Rough figures, taken from calculations and perturbed at random

## 2H-MoS2, V_Mo defect as a nearest neighbour of one F atom in place of a host S atom
approximate HSE06 results
transition level for -1/-2 relative to the VBM: 0.94 eV

## monoclinic HfO2, La on the Hf sublattice adjacent to the Si_Hf substitutional defect
approximate HSE06 results
transition level above valence band (0/-1): 0.96 eV